Approximate values: calculated results with some random noise added.

The approximate r2SCAN data give the work of adhesion W$_{ad}$ for rigid separation for amorphous HfO$_2$ covered by W$_3$Cr (remark: a learned potential made the glass) as about 3.08 J m⁻².
For reference, the approximate r2SCAN work of adhesion W$_{ad}$ for rigid separation for amorphous ZrO$_2$ covered by crystalline MoN, with 4.5 O/nm² at the interface (remark: a learned potential made the glass) is about 4.11 J m⁻².
Within approximate r2SCAN, the work of adhesion W$_{ad}$ for rigid separation for crystalline Ta3Tc on amorphous ZrO2 with 2 O/nm² between them (remark: a learned potential made the glass) comes to 2.97 J m⁻².
According to approximate r2SCAN, the work of adhesion W$_{ad}$ for rigid separation for amorphous Al$_2$O$_3$ covered by SrTi (remark: a learned potential made the glass) equals 2.09 J m⁻².
The approximate r2SCAN data give the work of adhesion W$_{ad}$ for rigid separation for amorphous HfO$_2$ covered by crystalline MoWC$_2$ (remark: a learned potential made the glass) as about 1.4 J m⁻².
For the work of adhesion W$_{ad}$ for rigid separation for Zr3Au on amorphous HfO2 (remark: a learned potential made the glass), the approximate r2SCAN value is about 3.12 J m⁻².
For amorphous Al$_2$O$_3$ covered by largely disordered Zn$_3$Ca, with 7 O/nm² at the interface (remark: a learned potential made the glass), we find the approximate r2SCAN work of adhesion W$_{ad}$ for rigid separation to be about 2.48 J m⁻².
The approximate r2SCAN functional places the work of adhesion W$_{ad}$ for rigid separation for amorphous HfO$_2$ covered by Ca (remark: a learned potential made the glass) at about 2.72 J m⁻².
Q: What is the approximate r²SCAN+rVV10 work of adhesion W$_{adh}$ for rigid separation for the NbSe$_2$–1L WSi$_2$N$_4$ interface? A: about 0.3 J m⁻².
Within approximate r2SCAN, the work of adhesion W$_{ad}$ for rigid separation for amorphous HfO$_2$ covered by crystalline V$_3$NbC$_4$ (remark: a learned potential made the glass) comes to 1.23 J m⁻².
